Values estimated by a neural network for possibly hypothetical materials (not calculations):

amorphous La$_{26.1}$Al$_{16}$O$_{47.5}$N$_{10.4}$ was studied in ML-r2SCAN with HSE06's shift (remark: a learned potential made the glass; this method failed a lab check), where its predicted Tauc gap equals 3.78 eV.
Within ML-DFT-r2SCAN, a neutral Se vacancy in Zr7Se12 (P-31m) (Se-rich) is found to have a formation energy of 3.61 eV.
Within ML-DFT-r2SCAN, the palladium aluminum germanide Pd$_5$AlGe (P4/mmm, #123) is found to have a compression modulus of 168 GPa.
amorphous Zn68W23Ir9 oxide was studied in ML-r2SCAN+rVV10 (remark: a learned potential made the glass), where its mass density equals 6.34 g/cm³.
the interface between largely disordered AgRe and HfSiO$_4$, with 7 O/nm² at the interface was studied in ML-DFT-r2SCAN (remark: a learned potential made the glass; this method failed a lab check), where its WF_eff equals 5.43 eV.
Within ML-r2SCAN+rVV10, amorphous B$_{22.6}$Si$_{17.1}$O$_{44.6}$N$_{15.7}$ (remark: a learned potential made the glass) is found to have a mass density of 2.12 g/cm³.
A Cl substitutional on O in Ag$_2$W$_2$O$_7$ (silver pyrotungstate) (P$\bar{1}$, #2) was studied in ML-r2SCAN with HSE06 band edges (remark: further charges may be stable), where its acceptor level (1-/0) above E$_v$ equals 2.76 eV.
Within ML-r2SCAN with HSE06 band edges, CdS(0001) with a MgB$_2$ overlayer (remark: this method failed a lab check) is found to have an E$_c$ − E$_F$ at the interface of -0.21 eV.
Within ML-r2SCAN+rVV10, amorphous Si70Li23Y7 oxide (remark: a learned potential made the glass) is found to have a mass density of 2.52 g/cm³.
A F substitutional on S in cesium gallium sulfide Cs$_4$Ga$_2$S$_5$ (P$\bar{1}$, #2) (at the allowed chemical potentials that minimize its formation energy) was studied in ML-r2SCAN+rVV10 with HSE06 band edges (remark: further charges may be stable), where its defect formation energy E^f for a mid-gap Fermi level equals 0.87 eV.
Y2HfZnIn8 (P4/mmm) was studied in ML-DFT-r2SCAN, where its rigidity modulus equals 32.3 GPa.
Within ML-r2SCAN+U, CsLa2V5O16 (R32) is found to have a predicted band gap E$_g$ of 3.49 eV.
Within ML-DFT-r2SCAN, AsGaO$_6$Sr$_2$ (P2$_1$/c, #14) (at T = 300 K) is found to have a κ$_L$ (isotopically pure) of 4.0 W/m·K.
the lithium hafnium zirconium nitride Li$_6$HfZr$_2$N$_6$ (P$\bar{3}$1m, #162) was studied in ML-DFT-PBEsol, where its formation energy per atom equals -1.23 eV per atom.
amorphous Ge44Sb4S24Se28 was studied in ML-r2SCAN+D3 (remark: a learned potential made the glass), where its formation energy per atom (ΔE$_f$) equals -0.15 eV per atom.
Within ML-r2SCAN+rVV10, the ML phosphorene/Sb(0001) interface is found to have an unrelaxed separation energy per unit area of 0.31 J m-2.
Within ML-r2SCAN+U and HSE06, the barium cobalt oxide Ba$_2$CoO$_4$ (P2$_1$/c, #14) is found to have a static dielectric constant of 17.2.
ordered Ba$_{1.5}$Ca$_{1.5}$MoN$_4$ (P2$_1$2$_1$2$_1$, #19) was studied in ML-DFT-r2SCAN, where its effective hole mass equals 9.2 m_0.
amorphous Al48Si39Ti13 oxide was studied in ML-r2SCAN+rVV10 (remark: a learned potential made the glass), where its formation energy per atom (E$_{form}$) equals -3.09 eV per atom.
Within ML-DFT-r2SCAN, a neutral Ag monovacancy in Zr-Ag compound Zr$_2$Ag (I4/mmm, #139) (Ag-rich limit) is found to have a formation energy of 1.34 eV.
Ia-3 Tm2O3(110) on F-43m ScNiBi(110) was studied in ML-r2SCAN+rVV10 with HSE06 band edges (remark: 4f levels left out), where its VBO (Tm$_2$O$_3$ relative to ScNiBi) equals -4.19 eV.
Within ML-DFT-r2SCAN, the Pd-Sr-Zn compound Pd$_5$SrZn$_3$ (P$\bar{3}$1m, #162) is found to have a compression modulus of 107 GPa.
Within an ML model of the study of adsorption in HSE06+D4 (starting from r2SCAN+rVV10's structures), the SSiY$_2$ (10$\bar{1}$4) surface (R$\bar{3}$m, #166) is found to have a S* adsorption energy ΔE$_{ads}$ (hybrid DFT, HSE06+D4) of -1.99 eV.
monolayer ZrS2 on Sb(01-12) was studied in ML-r2SCAN+rVV10, where its unrelaxed separation energy per unit area equals 0.37 J m-2.